Properties predicted by machine learning for possibly hypothetical materials (not simulated directly)

SnV2O4 (space group No. 88), at 300 K by ML-r2SCAN+U → lattice thermal diffusivity 4.2 mm²/s